Surrogate-model predictions for materials that may not exist

ML-r2SCAN meta-GGA run on monoclinic AgCa3CrO6 (C2/c), 300 K finished: lattice thermal diffusivity = 1.03 mm²/s
ML-r2SCAN meta-GGA run on trigonal AsFeO6Sn (P-31c), 300 K finished: lattice thermal diffusivity = 5.4 mm²/s
ML-r2SCAN+U run on NiSiB2O6 (C2/c), at 300 K finished: lattice thermal diffusivity = 8.2 mm²/s
ML-r2SCAN meta-GGA run on monoclinic CuF5La (C2/c), 300 K finished: lattice thermal diffusivity = 0.75 mm²/s
ML-r2SCAN+rVV10 run on Ba2Al2S5 (P-3m1), at 300 K finished: lattice thermal diffusivity = 1.78 mm²/s
ML-r2SCAN meta-GGA run on monoclinic Ge2NaO6Sc (C2/c), 300 K finished: lattice thermal diffusivity = 1.16 mm²/s
ML-r2SCAN meta-GGA run on monoclinic Al2Na6Se3Te12Zr5 (P2/m), 300 K finished: lattice thermal diffusivity = 0.65 mm²/s
ML-r2SCAN meta-GGA run on trigonal In2Na3O6Sc (P3), 300 K finished: lattice thermal diffusivity = 2.32 mm²/s